# Machine-learning estimates (not calculations)

Formula  Symmetry  Functional  Worst-axis resistivity scaling figure of merit ρ0 × λ [×10⁻¹⁶ Ω m²]
Y2Ag5Zn5  C2/m  ML-r2SCAN  17.9
YRh2Sb  P63/mmc  ML-r2SCAN  20.3
PtPd2Mn  Pc  ML-r2SCAN  15.3
Ga5Ru3Sc2  Ibam  ML-r2SCAN  42.0
PtCo2Ba2  R-3  ML-r2SCAN  107
Pd5CoTe12  C2/m  ML-r2SCAN+rVV10  34.4
ScYAs  P4mm  ML-r2SCAN  60
NiRuCa2Ge2  Ibam  ML-r2SCAN  29.8
IrAg6Co3Sc6  P-62m  ML-r2SCAN  30.8
Cu4ScLu  Fmm2  ML-r2SCAN  17.2
Al4Rh3Ir  P4/mmm  ML-r2SCAN  21.3
PdIr3Hf4  Pm  ML-r2SCAN  21.6
AlPd6S2  Fmmm  ML-r2SCAN  24.8
Zn5Nb4Dy4Ge7N3  P4/mmm  ML-r2SCAN  83
CuPd2Mg6  P-3m1  ML-r2SCAN  11.4
YNi6Zn2  Fmmm  ML-r2SCAN  14.9